# Values estimated by a neural network for known or invented materials (not calculations)

Within ML-r2SCAN, FeK$_{2}$Te$_{2}$ (space group Ibam) is found to have an electronic part of the relative permittivity at the r²SCAN level of 5.09.
N$_{2}$Na$_{2}$O$_{7}$Zn (space group P$\bar{4}$2$_{1}$m) was studied in ML-HSE06, where its electronic part of the relative permittivity (ε$_{el}$) equals 2.28.
Within ML-r2SCAN and r2SCAN+rVV10, CsCuPtSe8S8 (space group P-1) is found to have an electronic part of the relative permittivity (ε$_{el}$) of 7.15.
Within ML-HSE06, Ba$_{2}$HfS$_{6}$Zr (space group Fm$\bar{3}$m) is found to have an electronic part of the relative permittivity (ε$_{el}$) of 7.43.